Estimates for ideal, clean interfaces

compound	method	remark	result
Pm-3m TmAu(111) on P-3m1 Mg3Sb2(10-11)	ML-estimated r2SCAN+rVV10	this method failed a lab check: work of separation	work per unit area to separate the interface into two free surfaces 1.5 J m⁻²
Pm-3m Ba3SnO(110) on P-6m2 MoC(11-20)	ML-estimated r2SCAN+rVV10	-	work per unit area to separate the interface into two free surfaces 1.2 J m⁻²
orthorhombic WTe₂ (001)/cubic GaN (110)	ML-estimated r2SCAN+rVV10	this method failed a lab check: work of separation	work per unit area to separate the interface into two free surfaces 0.4 J m⁻²
hexagonal Hf₂S (0001)/cubic NdHg (111)	ML-estimated r2SCAN+rVV10	-	work per unit area to separate the interface into two free surfaces 2.7 J m⁻²
cubic Cu (110)/rhombohedral RbErS₂ (0001)	ML-estimated r2SCAN+rVV10	this method failed a lab check: work of separation	work per unit area to separate the interface into two free surfaces 0.3 J m⁻²
cubic TiIr₃ (111)/tetragonal MgF₂ (101)	ML-estimated r2SCAN+rVV10	this method failed a lab check: work of separation	work per unit area to separate the interface into two free surfaces 1.1 J m⁻²
rhombohedral RbLuSe₂ (0001)/cubic Cs₂ZrCl₆ (110)	ML-estimated r2SCAN+rVV10	-	work per unit area to separate the interface into two free surfaces 0.2 J m⁻²
cubic YbHg (111)/cubic ScNiBi (110)	ML-estimated r2SCAN+rVV10	this method failed a lab check: work of separation	work per unit area to separate the interface into two free surfaces 1.9 J m⁻²
tetragonal MnIr (101)/tetragonal Ta₃B₂ (111)	ML-estimated r2SCAN+rVV10	-	work per unit area to separate the interface into two free surfaces 4.6 J m⁻²
Pnma TiSi(001) on C2/c Cu6Sn5(001)	ML-estimated r2SCAN+rVV10	-	work per unit area to separate the interface into two free surfaces 2.4 J m⁻²
tetragonal CuAl₂ (101)/orthorhombic Ag₃Sn (001)	ML-estimated r2SCAN+rVV10	-	work per unit area to separate the interface into two free surfaces 1.9 J m⁻²
hexagonal WSe₂ (0001)/cubic LuNiSb (110)	ML-estimated r2SCAN+rVV10	-	work per unit area to separate the interface into two free surfaces 0.6 J m⁻²
tetragonal Ti₃Ge (110)/cubic MgS (100)	ML-estimated r2SCAN+rVV10	this method failed a lab check: work of separation	work per unit area to separate the interface into two free surfaces 1.1 J m⁻²
P-3m1 La2O3(0001) on R-3m RbHoS2(0001)	ML-estimated r2SCAN+rVV10	-	work per unit area to separate the interface into two free surfaces 0.2 J m⁻²
film of Sc (0001) on BiOCl (001) (matlockite structure)	ML-estimated r2SCAN+rVV10	this method failed a lab check: a work of adhesion's change between two substrates	reversible work per unit area to separate the interface into two free surfaces 1.7 J m⁻²
tetragonal RuO₂ (100)/orthorhombic Hf₃AlN (010)	ML-estimated r2SCAN+rVV10	-	work per unit area to separate the interface into two free surfaces 5.7 J m⁻²
Pm-3m SmRh(100) on Pnma SrNbO3(010)	ML-estimated r2SCAN+rVV10	-	work per unit area to separate the interface into two free surfaces 2.9 J m⁻²
cubic Al (110)/cubic La (100)	ML-estimated r2SCAN+rVV10	-	work per unit area to separate the interface into two free surfaces 2.3 J m⁻²
cubic TbMg (110)/tetragonal Pd₄S (110)	ML-estimated r2SCAN+rVV10	-	work per unit area to separate the interface into two free surfaces 4 J m⁻²
cubic YPd₃ (110)/tetragonal V₃B₂ (201)	ML-estimated r2SCAN+rVV10	-	work per unit area to separate the interface into two free surfaces 4 J m⁻²
trigonal Ti₃O (10-11)/cubic LaNi₂ (110)	ML-estimated r2SCAN+rVV10	-	work per unit area to separate the interface into two free surfaces 3.4 J m⁻²
hexagonal Hf (0001)/tetragonal Zr₂Si (211)	ML-estimated r2SCAN+rVV10	-	work per unit area to separate the interface into two free surfaces 3.7 J m⁻²
rhombohedral CaCN₂ (01-12)/monoclinic BaBiO₃ (10-1)	ML-estimated r2SCAN+rVV10	-	work per unit area to separate the interface into two free surfaces 0.7 J m⁻²
W (110) [Im-3m]/tetragonal Fe₂B (001)	ML-estimated r2SCAN+rVV10	-	work per unit area to separate the interface into two free surfaces 5.8 J m⁻²
rhombohedral NiS (11-20)/tetragonal TiAl₃ (112)	ML-estimated r2SCAN+rVV10	-	work per unit area to separate the interface into two free surfaces 2.5 J m⁻²
hexagonal Zr₅Ge₃ (10-10)/hexagonal Zr (10-11)	ML-estimated r2SCAN+rVV10	-	work per unit area to separate the interface into two free surfaces 3.4 J m⁻²
rhombohedral B₆As (10-11)/tetragonal CdZnTe₂ (112) [zincblende (110)]	ML-estimated r2SCAN+rVV10	-	work per unit area to separate the interface into two free surfaces 1.7 J m⁻²
cubic PtIn₂ (110)/orthorhombic BeO₂H₂ (001)	ML-estimated r2SCAN+rVV10	this method failed a lab check: work of separation	work per unit area to separate the interface into two free surfaces 0.4 J m⁻²
orthorhombic CaAg (010)/TiO₂ (100) [P4₂/mnm]	ML-estimated r2SCAN+rVV10	this method failed a lab check: work of separation	work per unit area to separate the interface into two free surfaces 1.6 J m⁻²
hexagonal MoN (11-20)/rhombohedral CaPdF₆ (01-12)	ML-estimated r2SCAN+rVV10	this method failed a lab check: work of separation	work per unit area to separate the interface into two free surfaces 3.6 J m⁻²
hexagonal Ti₂AlC (0001)/cubic V (100)	ML-estimated r2SCAN+rVV10	-	work per unit area to separate the interface into two free surfaces 3.9 J m⁻²
P63mc AlN(0001)B on Fm-3m CsH(100)	ML-estimated r2SCAN+rVV10	-	work per unit area to separate the interface into two free surfaces 1.4 J m⁻²